{"compound": "C6H12F6P2OSi", "space_group": "P21", "method": "ML-r²SCAN+rVV10 shifted to the HSE06 gap", "Abbe number": 54.3}
{"compound": "Cd2Ga4Bi3Br3O11", "space_group": "#129", "method": "ML-r²SCAN+rVV10 shifted to the HSE06 gap", "Abbe number": 21.2}
{"compound": "AsCoF6", "space_group": "C2", "method": "ML-r²SCAN+U shifted to the HSE06 gap", "Abbe number": 55.6}
{"compound": "BiNbO4", "space_group": "Pnna", "method": "ML-r²SCAN shifted to the HSE06 gap", "Abbe number": 22.7}
{"compound": "Sr2O(SO4)", "space_group": "Pm-3m", "method": "ML-r²SCAN shifted to the HSE06 gap", "Abbe number": 52.7}
{"compound": "CaCeInCl6", "space_group": "#163", "method": "ML-r²SCAN+U shifted to the HSE06 gap", "Abbe number": 43.4}
{"compound": "Tm2Si2O7", "space_group": "Fd-3m", "method": "ML-r²SCAN shifted to the HSE06 gap", "Abbe number": 69}
{"compound": "Ba2Ni3Te3Se4O22", "space_group": "#15", "method": "ML-r²SCAN+rVV10 shifted to the HSE06 gap", "Abbe number": 34.0}
{"compound": "KYSeS", "space_group": "#160", "method": "ML-r²SCAN+rVV10 shifted to the HSE06 gap", "Abbe number": 13.2}
{"compound": "Sr2YNbO6", "space_group": "C2/m", "method": "ML-r²SCAN shifted to the HSE06 gap", "Abbe number": 31.5}
{"compound": "C5H12RaCl2O11Cr2", "space_group": "#12", "method": "ML-r²SCAN+rVV10 shifted to the HSE06 gap", "Abbe number": 39.9}
{"compound": "GeNb2O7", "space_group": "#15", "method": "ML-r²SCAN shifted to the HSE06 gap", "Abbe number": 25.5}
{"compound": "Ra2AcNbO6", "space_group": "#12", "method": "ML-r²SCAN shifted to the HSE06 gap", "Abbe number": 31.2}
{"compound": "MoSO4", "space_group": "Pnma", "method": "ML-r²SCAN+U shifted to the HSE06 gap", "Abbe number": 20.6}
{"compound": "Ca2TiO3(TeO3)", "space_group": "#146", "method": "ML-r²SCAN shifted to the HSE06 gap", "Abbe number": 18.3}
{"compound": "NaBi2F7", "space_group": "#14", "method": "ML-r²SCAN+rVV10 shifted to the HSE06 gap", "Abbe number": 41.4}